# A fitted model's guesses for materials that may not exist (not calculations)

ML-DFT (r2SCAN) run on Zn2HfCa (#123) finished: A^U = 1.12
ML-DFT (r2SCAN) run on InAg5Cu (#11) finished: A^U = 1.34
ML-r2SCAN+U+rVV10 run on V2Tl3H9 (#194) finished: A^U = 0.60
ML-DFT (r2SCAN) run on Al2AuIr2WTi2 (#115) finished: A^U = 0.96
ML-DFT (r2SCAN) run on Sn2In3PdCa3 (#189) finished: A^U = 0.169
ML-DFT (r2SCAN) run on CaPd4Ga8 (Cm) finished: A^U = 0.52
ML-DFT (r2SCAN) run on CaNi4SnP2 (P4/mmm) finished: A^U = 1.29
ML-DFT (r2SCAN) run on BiBa3 (#221) finished: A^U = 0.252
ML-DFT (r2SCAN) run on In4ZnMg5 (#123) finished: A^U = 0.77
ML-DFT (r2SCAN) run on Mo2Tl3LiO8 (#186) finished: A^U = 0.60
ML-DFT (r2SCAN) run on Fe3Ba6Se4S2F6 (#11) finished: A^U = 0.35
ML-DFT (r2SCAN) run on Ti5MoSn2 (I4/mmm) finished: A^U = 0.46